Estimates, from a fitted model

Each compound, then its ML-estimated bandgap [eV]
ZrAs2Se9: 1.39
Nd2PbO4S (Pbcm, no. 57): 2.51
KGaSnS4: 2.81
Rb2PtI5.4Br0.6: 1.24
Tb0.13Bi0.87SF (Pnma, no. 62): 1.61
In0.04SSn0.96: 1.09
CsTl0.798Rb0.042Cl3: 2.64
BiOBr0.47I0.53: 1.84
TiOs2Sn: 0.29
Zn0.3Mg0.7WO4: 4.09
YAg0.8Na0.2HfS4: 2.04
NaCo0.01Rh1.99O4: 0.99
AlAs0.2Sb0.8: 1.58
Pnn2 Li2VTeO6: 3.07
CeCu2P2S7: 1.99
Na2Ho2Ti3O10: 3.44